To the reader: each result here is what a machine-learned model estimates the named functional would give, not a calculation or measurement. Some random noise has been added.

ML-predicted r2SCAN+rVV10 predicts the impurity-modified work of separation for the TiN(001)/HfO2(101) (tetragonal zirconia structure) junction incorporating Mg impurities at 1.1e15 cm⁻² (remark: this method failed a lab check: a work of adhesion's change between two substrates) to be about 1.0 J/m2.
The short answer is that the ML-predicted r2SCAN relaxed work of adhesion for the Nb(110)/Pb-ended PbTiO3(100) (tetragonal perovskite structure) boundary decorated with an amount of O equivalent to 2/3 ML (remark: not checked against measurements) is about 0.15 J/m2.
The ML-predicted r2SCAN prediction for the relaxed work of separation (impurity left on the energetically preferred surface) of Be(0001) on B-ended TaB2(0001) (aluminium diboride structure) with H at a coverage of 0.31 ML trapped beneath the film (remark: not checked against measurements) is about 0.39 J/m².
For a system consisting of Cu(111) bonded to B-ended MgB2(10-14) (aluminium diboride structure) with an amount of N equivalent to 2/3 ML in between (remark: not checked against measurements), the ML-predicted r2SCAN relaxed adhesion energy (work per area to split the interface, minimized over which surface keeps the impurity) is about 0.6 J/m².
For the Sb(0001)/A-type sesquioxide-type La2O3(0001) junction incorporating a sheet density of 8.3e14 B atoms per cm² (remark: not checked against measurements), the ML-predicted r2SCAN separation energy per unit area (after relaxation, impurity kept on the side that minimizes the energy) is 0.5 J/m².
